Calculated results with some random noise added

formula, symmetry, case, method, remark, result
beta-Si3N4, P63/m, complex of C at a site normally held by Si and the Ti_Si substitutional defect at nearest-neighbour separation, approximate HSE06, -, "0/-1 level, VBM-referenced 3.51 eV"
alpha-quartz SiO2, P3221, Al in place of one Si atom next to a Ga_Si substitution, approximate HSE06, the host may rearrange around Al_Si–Ga_Si(+1), +1/0 thermodynamic level (from VBM) 0.12 eV
molybdenite (MoS2), P63/mmc, single S vacancy adjacent to substitutional F on the S site, approximate HSE06, F_S–v_S(+1) has its parts in two layers, binding energy (positive if they attract) (Fermi level at the valence band's top) 0.04 eV
cubic Y2O3, Ia-3, Si atom occupying an Y site paired with a H_i interstitial, approximate HSE06, -, +2/0 charge-state transition energy above the VBM 3.63 eV